# Values estimated by a neural network for materials that may not exist

Task: estimate the ML-DFT (r2SCAN) result for Na2 S1 Se1 Zn1 in P3m1.
Answer: κL (avg., isotopically pure, 300 K, r2SCAN-BTE) 1.97 W/mK

Task: estimate the ML-DFT (r2SCAN) result for Al1 Be1 N1 O3 Si1 in P21/m (at T = 300 K).
Answer: isotopically pure κph 39 W/mK

Task: estimate the ML-r²SCAN+rVV10 result for Be4 Hg1 Se2 Te2 in P3m1.
Answer: κL (avg., isotopically pure, 300 K, r2SCAN-BTE) 13.1 W/mK

Q: What does ML-DFT (r2SCAN) give for ZnH11C13N3O7 in P-1 (temperature: 300)?
A: The κL (avg., isotopically pure, 300 K, r2SCAN-BTE) is 1.83 W/mK.

Q: What does ML-r²SCAN+rVV10 give for Cu1 Ge1 Li1 S4 Zn1 in I-4?
A: The κL (avg., isotopically pure, 300 K, r2SCAN-BTE) is 8.6 W/mK.

Task: estimate the ML-r²SCAN+rVV10 result for Ba1 K1 Sb1 in P-62m (temperature: 300).
Answer: κL (avg., isotopically pure, 300 K, r2SCAN-BTE) 1.15 W/mK

Task: estimate the ML-DFT (r2SCAN) result for Ac4 Ba8 N16 Np1 Ta3 in P-1 (at T = 300 K).
Answer: isotopically pure κph 1.20 W/mK

Q: What does ML-DFT (r2SCAN) give for Gd4 S12 Si3 in R3c (temperature: 300)?
A: The κL (avg., isotopically pure, 300 K, r2SCAN-BTE) is 0.58 W/mK.